Neural-network predictions for real and hypothetical materials (not calculations).

Nb<sub>3</sub>SCl<sub>7</sub> [P6<sub>3</sub>mc] by ML-r2SCAN+rVV10 → predicted E<sub>gap</sub> 1.04 eV
amorphous Sr0.7Zr0.3O1.3 on GaN by ML-r2SCAN with hybrid band edges (remark: a learned potential made the glass; this method failed a lab check) → CBM of Sr<sub>0.7</sub>Zr<sub>0.3</sub>O<sub>1.3</sub> relative to GaN 1.55 eV
Zr<sub>3</sub>Sn<sub>9</sub>Te<sub>8</sub>Se<sub>16</sub> [Imm2] by ML-r2SCAN+D4 → ΔH<sub>f</sub> -0.60 eV atom⁻¹
Pb<sub>2</sub>Ca<sub>5</sub>CuW<sub>8</sub>O<sub>32</sub> [P1] by ML-r2SCAN+U+rVV10 → G-modulus 37.3 GPa
Ag(100) contact to ZrS<sub>3</sub> monolayer by ML-r2SCAN+rVV10 with HSE06 band edges (remark: this method failed a lab check) → φ<sub>Bn</sub> 0.09 eV
Ba [P6<sub>3</sub>/mmc], Bi as a dilute alloying solute by ML-r²SCAN → solution enthalpy referenced to the pure solute element -2.11 eV
amorphous AlLaO<sub>x</sub>N<sub>y</sub> (Al:La = 74:26, O:N = 81:19) by ML-r2SCAN+rVV10 (remark: a learned potential made the glass) → density 4.20 g/cm^3
BiInO<sub>3</sub>/Ba<sub>0.5</sub>Pb<sub>0.5</sub>HfO<sub>3</sub> heterojunction, pseudomorphic on LaLuO<sub>3</sub>(001) by an ML model of a dielectric-dependent hybrid + spin-orbit coupling (remark: this method failed a lab check) → CBM of Ba<sub>0.5</sub>Pb<sub>0.5</sub>HfO<sub>3</sub> relative to BiInO<sub>3</sub> 0.80 eV
Nb-Co-Ga compound Nb<sub>4</sub>CoGa [P4/mcc], (111) surface by ML-r²SCAN → WF 4.05 eV
Co [P6<sub>3</sub>/mmc], Mn as a dilute alloying solute by ML-r²SCAN → solution enthalpy referenced to the pure solute element 0.21 eV
Li-Ag-Al compound LiAg<sub>2</sub>Al [Fm-3m], (111) surface by ML-RPBE → RPBE adsorption energy of C 3.74 eV
Fe-Ni-Sn compound Fe<sub>2</sub>Ni<sub>3</sub>Sn [P6<sub>3</sub>/mmc], (11-20) surface by ML-r²SCAN → surface energy σ 1.68 J/m^2